Estimated by a model fitted to DFT

1. bixbyite In2O3, Pd(i) with charge 0: estimated r2SCAN migration barrier 0.8 eV
2. zinc-blende ZnTe, interstitial Si atoms [0]: ML-estimated HSE06 migration enthalpy 0.56 eV
3. SiC in P63mc, Co migration by the interstitial mechanism, 4H, charge +3: ML-estimated r2SCAN energy barrier for diffusion (excluding formation) 3.09 eV
4. La2O3 in P-3m1, +2 state of Pd interstitial, hexagonal: ML-estimated r2SCAN activation energy for migration 1.52 eV